# Predictions of a model fitted to DFT for real and hypothetical materials

Within ML-r2SCAN+rVV10, single-layer SnS on a RuAl(110) electrode is found to have an ideal work of separation (unrelaxed) of 2.47 J/m^2.
AgGaSTe in I212121 (at a temperature of 300 K) was studied in ML-r2SCAN+rVV10, where its phonon thermal conductivity of the isotopically pure crystal equals 0.58 W/mK.